| formula | symmetry | functional | Debye temperature (Θ$_{D}$) [K] |
|---|---|---|---|
| LaMnAl | P4/nmm | ML-r2SCAN | 284 |
| K$_{4}$Ga$_{3}$AgGe$_{4}$Pt$_{8}$ | P4/mmm, tetragonal | ML-r2SCAN | 188 |
| rubidium beryllium thallium phosphide Rb$_{4}$BeTl$_{3}$P$_{5}$ | P$\bar{1}$, triclinic | ML-r²SCAN+rVV10 | 170 |
| scandium palladium silicide Sc$_{2}$Pd$_{3}$Si$_{2}$ | C2/m, monoclinic | ML-r2SCAN | 395 |
| CaSb2Cu2Sn2 | R-3m | ML-r2SCAN | 232 |
| C$_{6}$H$_{12}$BrCuNO$_{5}$ | Cc, monoclinic | ML-r²SCAN+rVV10 | 329 |
| Sc$_{2}$RbClO$_{7}$ | I4$_{1}$/a, tetragonal | ML-r2SCAN | 430 |
| ZnCu$_{2}$SiSe$_{2}$S$_{2}$ | Fmm2, orthorhombic | ML-r2SCAN | 339 |